Estimates from a network trained on simulations for materials that may not exist.

- Ca3Zr15ReN9 (Cmcm): ML-DFT-r2SCAN bulk modulus B 137 GPa
- AgGeRu$_{2}$ (P1), (01-1) surface: an ML model of the study of adsorption in HSE06 (starting from r2SCAN+rVV10's structures) ΔE_S* (HSE06) -1.71 eV
- Er(IO3)3 (P21/c), interstitial O: ML-r2SCAN with HSE06 band edges (remark: further charges may be stable; 4f levels left out) ε(+1/0) − E$_{v}$ 1.44 eV
- Ag$_{3}$Cu$_{3}$Ga$_{6}$ScY$_{8}$ (P3m1): ML-DFT-PBEsol formation energy per atom -0.49 eV atom⁻¹
- Co$_{2}$CuGe (Fm-3m): ML-DFT-r2SCAN bulk modulus B 181 GPa
- Hf$_{4}$N$_{2}$Si (C2/m), (31-1) surface: ML-DFT-r2SCAN E$_{vac}$ − E$_{F}$ 3.56 eV
- BaNaNdO$_{6}$W (F-43m): ML-DFT-HSE06 (remark: 4f levels left out) predicted E$_{gap}$ 4.00 eV
- ScSi contact on β-Ga$_{2}$O$_{3}$(-201): ML-DFT-r2SCAN interfacial energy -4.48 J m⁻²
- Cs$_{2}$Cu$_{2}$KScSe$_{6}$ (P-3): ML-DFT-HSE06 static dielectric constant κ 10.6
- Ag$_{2}$MnSe$_{4}$Ti (Pmn2$_{1}$), 300 K: ML-r2SCAN+rVV10 k$_{L}$ (no isotope scattering) 0.52 W m⁻¹ K⁻¹
- Cr(110)/monolayer MoSi$_{2}$N$_{4}$ contact: ML-r2SCAN+rVV10 with HSE06 band edges (remark: this method failed a lab check) Schottky barrier Φ$_{n}$ 0.02 eV
- Hf(0001) coating on YTaO$_{4}$(010) (M′-fergusonite type): ML-r2SCAN+rVV10 (remark: this method failed a lab check) ideal work of separation (W$_{sep}$) 1.93 J m⁻²
- PtSe$_{4}$Sn$_{2}$ (C2/m): ML-r2SCAN+rVV10 formation energy per atom -0.39 eV atom⁻¹
- Cu$_{2}$MgO$_{3}$ (Pmmn), neutral O-site vacancy (VO), O-rich growth conditions: ML-DFT-r2SCAN E$_{form}$ 3.04 eV
- CdHg$_{2}$K$_{2}$S$_{4}$ (Pbcn), neutral S-site vacancy (VS), S-rich growth conditions: ML-r2SCAN+rVV10 E$_{form}$ 1.56 eV
- Sr2CuInO3S (P4/nmm): ML-DFT-HSE06 predicted E$_{gap}$ 1.88 eV
- Ag$_{3}$Se$_{11}$SnY$_{3}$Zr (P1): ML-r2SCAN+rVV10 electron effective mass m* 0.66 m_e
- Ga$_{3}$La$_{8}$N$_{4}$S$_{6}$Sb$_{3}$ (R-3), Ga vacancy diffusion, ion charge: 3, path: the easiest: ML-r2SCAN on a learned potential's paths E$_{m}$ 1.38 eV
- KAuHgSe3 (Cm), (001) surface: ML-r2SCAN+rVV10 surface formation energy 0.31 J m⁻²
- CoCsNi$_{2}$O$_{4}$ (Cmmm): ML-r2SCAN+U+rVV10 formation energy per atom -1.18 eV atom⁻¹
- elemental tin (Fd-3m), gallium dissolved at low concentration: ML-DFT-r2SCAN heat of solution ΔH$_{sol}$ from the pure element 0.20 eV
- N$_{2}$Ti$_{3}$Zr (R-3), (10-14) surface: ML-DFT-r2SCAN surface formation energy 2.17 J m⁻²
- amorphous La0.6Sc0.4O1.5 on GaN: ML-r2SCAN with hybrid band edges (remark: a learned potential made the glass; this method failed a lab check) barrier height for electrons going from GaN to La$_{0.6}$Sc$_{0.4}$O$_{1.5}$ 1.73 eV
- GdB2 on N-terminated diamond(111): ML-r2SCAN with HSE06 band edges (remark: this method failed a lab check; 4f levels left out) Schottky barrier Φ$_{n}$ 1.38 eV
- β-In$_{0.5}$Al$_{0.5}$GaO$_{3}$/β-Al$_{1.5}$In$_{0.25}$Ga$_{0.25}$O$_{3}$ heterojunction, pseudomorphic on β-In$_{0.25}$Ga$_{1.75}$O$_{3}$(−201): an ML model of a dielectric-dependent hybrid with spin–orbit coupling (remark: this method failed a lab check) barrier height for electrons going from β-Al$_{0.5}$In$_{0.5}$GaO$_{3}$ to β-Al$_{1.5}$In$_{0.25}$Ga$_{0.25}$O$_{3}$ 0.78 eV
- InTe$_{3}$Y (Cmc2$_{1}$), temperature: 300: ML-DFT-r2SCAN Tr(κ$_{L}$)/3 of the isotopically pure material at 300 K (BTE, r2SCAN functional) 2.09 W m⁻¹ K⁻¹
- monolayer MoSe2 on CoSi2(111): ML-r2SCAN+rVV10 with HSE06 band edges (remark: this method failed a lab check) Schottky barrier Φ$_{n}$ 1.23 eV
- Y$_{3}$Si$_{5}$ contact on AlN(10-10): ML-DFT-r2SCAN interfacial energy 1.46 J m⁻²
- β-Ga$_{0.5}$Al$_{1.5}$O$_{3}$/β-AlGaO$_{3}$ heterojunction, pseudomorphic on β-Al$_{0.75}$Ga$_{1.25}$O$_{3}$(−201): an ML model of a dielectric-dependent hybrid with spin–orbit coupling (remark: this method failed a lab check) barrier height for holes going from β-Al$_{1.5}$Ga$_{0.5}$O$_{3}$ to β-AlGaO$_{3}$ -0.18 eV
- Cd$_{2}$Cl$_{12}$MnTl$_{6}$ (P2/m): ML-r2SCAN+rVV10 predicted E$_{gap}$ 2.67 eV
- Fm-3m Ag(100) on P-3m1 Ge2Sb2Te5(0001): ML-r2SCAN+rVV10 with HSE06 band edges (remark: this method failed a lab check) Schottky barrier Φ$_{n}$ -0.08 eV
- ScZn contact on β-Ga$_{2}$O$_{3}$(-201): ML-r2SCAN with HSE06 band edges (remark: this method failed a lab check) Schottky barrier Φ$_{n}$ -0.32 eV